Estimated by a model fitted to DFT

crystal  theory  remark  W_sep [J m-2]
Pmmn Cu3Ge(001) covered by Pnnm CuSe2(001)  estimated r²SCAN+rVV10  -  1.35
F-43m AlP(100) on Fm-3m Mg2Si(111)  estimated r²SCAN+rVV10  -  1.47
I4/mmm In(110) covered by P42/mnm IrO2(100)  estimated r²SCAN+rVV10  -  2.47
Pt(111) bonded to TiC(001) (rock salt type)  estimated r²SCAN+rVV10  this method has passed no lab check, and failed one on pairs that react  3.23
Fm-3m PrN(100) covered by Cm AlGa3N4(010) [wurtzite (11-20)]  estimated r²SCAN+rVV10  -  2.16
Pm-3m TbMg(111) covered by Pm-3m SrHg(111)  estimated r²SCAN+rVV10  -  2.26
P63/mmc Ta3AlC2(0001) covered by P4/mbm V3B2(201)  estimated r²SCAN+rVV10  -  5.59
In(101) on YOF(0001) (rhombohedral oxyfluoride structure)  estimated r²SCAN+rVV10  this method failed a lab check: a work of adhesion's change between two substrates  0.31
Pnma NiSi(111) on P2/c ScNbO4(110)  estimated r²SCAN+rVV10  this method failed a lab check: work of separation  1.42
Pbam Ru5Si3(010) covered by Fm-3m Pt(110)  estimated r²SCAN+rVV10  -  4.48
Mg(0001) bonded to MgB-terminated MgB2(10−14) (aluminium diboride type)  estimated r²SCAN+rVV10  this method has passed no lab check, and failed one on pairs that react  1.73
I-42d CuInS2(101) covered by Fm-3m Al(110)  estimated r²SCAN+rVV10  this method failed a lab check: work of separation  1.1
P4/nmm PrOI(001) covered by P-3m1 SrZn2P2(10-11)  estimated r²SCAN+rVV10  -  0.24
Fm-3m NbN(100) covered by P63/mmc PtSb(10-11)  estimated r²SCAN+rVV10  -  1.73
R-3m Ba3V2O8(0001) covered by P63/mmc Co(0001)  estimated r²SCAN+rVV10  this method failed a lab check: work of separation  0.43
Cmcm ZrSi2(010) covered by P-6m2 MoP(0001)  estimated r²SCAN+rVV10  -  5.23
R-3c Ni3C(10-14) on P213 CoSi(100)  estimated r²SCAN+rVV10  -  4.2
Fm-3m Ca(100) covered by Fm-3m HoS(100)  estimated r²SCAN+rVV10  -  1.31
P-3m1 Zr5Te6(10-10) covered by Pm-3n W(111)  estimated r²SCAN+rVV10  -  3.13
Fd-3m HfW2(100) on P6/mmm LaGa2(0001)  estimated r²SCAN+rVV10  -  3.86
P4/mbm YB4(100) on P-3m1 PdTe2(0001)  estimated r²SCAN+rVV10  -  1.99
Pm-3m VRh3(110) on Fd-3m LiGa(110)  estimated r²SCAN+rVV10  -  3.39
Cu(111) bonded to Y-terminated YB2(11−21) (aluminium diboride type)  estimated r²SCAN+rVV10  this method has passed no lab check, and failed one on pairs that react  2.15
Pm-3n Nb3Sn(100) covered by R-3m Sb(0001)  estimated r²SCAN+rVV10  -  2.11
Pm-3m RbGeI3(100) covered by Cmcm Sr2Ta2O7(010)  estimated r²SCAN+rVV10  -  0.34
Pm-3m TiRe(111) covered by P6/mmm MgB2(10-11)  estimated r²SCAN+rVV10  -  3.87
P63/mmc AuSn(0001) covered by Pm-3n Nb3Au(100)  estimated r²SCAN+rVV10  -  3.36
Cmc21 Y3GaO6(110) covered by Fd-3m LaNi2(110)  estimated r²SCAN+rVV10  this method failed a lab check: work of separation  1.79
Pm-3m VIr3(111) covered by Pm-3n Cr3Si(111)  estimated r²SCAN+rVV10  -  5.18
Fm-3m Au(110) covered by Cmcm ZrGe2(021)  estimated r²SCAN+rVV10  -  2.23
P63/mmc Ru(10-11) covered by Fm-3m La(110)  estimated r²SCAN+rVV10  -  3.71
P-4m2 CdZnTe2(001) [zincblende (100)] covered by F-43m CuI(100)  estimated r²SCAN+rVV10  -  0.71